Machine-learning estimates, not calculations

## silicon, Al on Si's site next to Zn on Si's site
surrogate HSE06 results
fixed-charge binding energy (q = 0): 1.16 eV